Learned estimates of DFT results for real and hypothetical materials (not simulated directly).

Compound, Theory, Remark, Conduction band offset (barrier for electrons) [eV]
amorphous Si1O1.71N0.19 on Ge7Sn, ML-r2SCAN with hybrid band edges, a learned potential made the glass; this method failed a lab check, 4.42
interface between Sc0.8Zn0.2O1.4 and monolayer MoSe2, ML-r2SCAN with hybrid band edges, a learned potential made the glass; this method failed a lab check, 2.25
amorphous Al0.9N0.1O1.6 on Ge, ML-r2SCAN with hybrid band edges, a learned potential made the glass; this method failed a lab check, 2.83
interface between Al2Zn2O5 and Ge, ML-r2SCAN with hybrid band edges, a learned potential made the glass; this method failed a lab check, 1.40
interface between Y0.9Ti0.1O1.55 and SiGe3, ML-r2SCAN with hybrid band edges, a learned potential made the glass; this method failed a lab check, 2.19
amorphous Mg0.6Lu0.4O1.03N0.11 on Si, ML-r2SCAN with hybrid band edges, a learned potential made the glass; this method failed a lab check, 1.34
interface between Sc0.6In0.4O1.5 and GaN, ML-r2SCAN with hybrid band edges, a learned potential made the glass; this method failed a lab check, 0.01
interface between TaN0.45O1.82 and Ga2AsP, ML-r2SCAN with hybrid band edges, a learned potential made the glass; this method failed a lab check, 0.43